These calculated values have been blurred a little, so none is exact.

For the solute segregation energy ΔE$_{seg}$ referenced to a bulk-like site in Ge for Sn in place of Ge or Si at the interface of Ge on Si(110) (0.8×10¹⁴ per cm²), the approximate DFT-r2SCAN value is about 0.0 eV.
Within the approximate DFT-r2SCAN approximation, the lowest energy found at a separation of 4.34 Å relative to the nearest-neighbor pair (charge state -2) for a Mg substitutional on Al paired with a N substitutional on O (Mg$_{\mathrm{Al}}$–N$_{\mathrm{O}}$) in rhombohedral lanthanum aluminate (#167) takes the value -0.36 eV.
This section concerns a Hf substitutional on Si paired with a missing O atom (Hf$_{\mathrm{Si}}$–v$_{\mathrm{O}}$) in quartz (silica) (#154) (remark: at or just beyond a band edge in HSE06), whose (2-/-) defect level below the bottom of the conduction band in approximate DFT-HSE06 is -0.45 eV.
The approximate DFT-r2SCAN value of the metastable (+/2+) defect level above the top of the valence band for a Zr substitutional on Al paired with interstitial H (Zr$_{\mathrm{Al}}$–H$_{\mathrm{i}}$) in alpha-alumina (#167) is about 4.7 eV.
With exchange and correlation described by approximate DFT-HSE06, the binding energy of the complex (positive means attraction) for neutral defects for interstitial F paired with interstitial H (F$_{\mathrm{i}}$–H$_{\mathrm{i}}$) in bixbyite indium oxide (#206) (remark: F_i can rearrange into a lower defect) is 2.1 eV.
The approximate DFT-HSE06 result for the binding energy of the complex (positive means attraction) for neutral defects of a N substitutional on O paired with a Ti substitutional on Mg (N$_{\mathrm{O}}$–Ti$_{\mathrm{Mg}}$) in B1 magnesium oxide is 3.6 eV.
In approximate DFT-r2SCAN, the binding energy of the solute-vacancy pair (positive when bound) associated with migration of the Mg$_{\mathrm{Mo}}$–v$_{\mathrm{Mo}}$ pair in bcc molybdenum is about 0.19 eV.
We report the approximate PBE0 (0/+) defect level above the top of the valence band for an Y substitutional on Zr paired with an Y substitutional on Zr (Y$_{\mathrm{Zr}}$–Y$_{\mathrm{Zr}}$) in HZO (#7, ordered alloy phase) (remark: the host may rearrange around Y_Zr–Y_Zr(+1)) as about 0.8 eV.
Checked the approximate DFT-r2SCAN metastable (+/2+) defect level above the top of the valence band for a F substitutional on O paired with interstitial H (F$_{\mathrm{O}}$–H$_{\mathrm{i}}$) in monoclinic zirconia (#14) and got about 3.80 eV.
Estimated valence band lineup (Al$_{0.6875}$Ga$_{0.3125}$As measured from AlAs$_{0.5}$P$_{0.5}$) for the interface of Al$_x$Ga$_{1-x}$As (x = 0.6875) with AlAs$_{1-x}$P$_x$ (x = 0.5) on a (001) GaAs substrate (approximate HSE06 with spin–orbit coupling): 0.44 eV.
The table lists the approximate r2SCAN+rVV10 with HSE06 band edges barrier height Φ$_{Bn}$ for La$_2$Si$_2$O$_7$(001) covered by MnIr(101) (remark: this method failed a lab check: a barrier's change between two metals on one substrate) as 2.9 eV.
The (2+/5+) defect level above the top of the valence band for C on O's site next to Hf on In's site in bixbyite In2O3 (Ia-3) (remark: the host may rearrange around C_O–Hf_In(+5); C_O–Hf_In(+5) may not be converged; C_O–Hf_In(+2) has rearranged away from the named sites), according to approximate DFT-r2SCAN, is 1.33 eV.
With approximate DFT-HSE06, the binding energy of the complex (positive means attraction) for neutral defects for an oxygen divacancy (v$_{\mathrm{O}}$–v$_{\mathrm{O}}$) in α-tin monoxide (#129) is 0.5 eV.
In approximate DFT-HSE06, the binding energy of the complex (positive means attraction) for neutral defects associated with a Be substitutional on Ga paired with a C substitutional on As (Be$_{\mathrm{Ga}}$–C$_{\mathrm{As}}$) in CuAu-type As$_2$GaIn (ordered alloy phase) is -0.80 eV.
